Compound  Space group  Case  Functional  Remark  Result
cubic CuPtTi6  Pm-3, no. 200  -  ML-r2SCAN  -  bulk modulus K 144 GPa
tetragonal CuPN2  I-42d, no. 122  point defect Li_i  ML-r2SCAN with HSE06 band edges  further charges may be stable  (1+/0) thermodynamic transition level above the valence band edge 3.25 eV
orthorhombic InYS3  Cmc21, no. 36  point defect Zr_Y, in the growth environment that most promotes this defect  ML-r2SCAN+rVV10 with HSE06 band edges  further charges may be stable  defect formation enthalpy with the Fermi energy at midgap 0.24 eV
orthorhombic RhLaNa  Pnma, no. 62  (210) surface plane  ML-r2SCAN  -  work function Φ 2.71 eV
Ni(111) coating on rock salt-type NaCl(001)  -  -  ML-r2SCAN+rVV10 with HSE06 band edges  -  n-SBH 2.73 eV
ScPt3 on GaAs(110)  -  -  ML-r2SCAN  -  γ_int 0.54 J/m²
amorphous Al0.8B0.2O1.5/4H-SiC gate stack  -  -  ML-r2SCAN with hybrid band edges  a learned potential made the glass; this method failed a lab check  conduction-band offset ΔEc (barrier for electrons) 1.31 eV
Ta3B4 on GaAs(001)  -  -  ML-r2SCAN  -  γ_int 1.78 J/m²